Machine-learning estimates, not calculations

Q: What does ML-r2SCAN+rVV10 give for Fm-3m Co(100) on F-43m BN(100) (remark: this method failed a lab check: work of separation)?
A: The work of separation W_sep is 3.96 J/m^2.